# ML estimates for possibly hypothetical materials

According to ML-DFT (r2SCAN), the interface between NbAl₃ and Ge(100) has an interfacial energy per unit area (γ_int) of 1.3 J m⁻².
According to ML-DFT (r2SCAN), Ta2B on AlN(0001) has an interfacial energy per unit area (γ_int) of 3.0 J m⁻².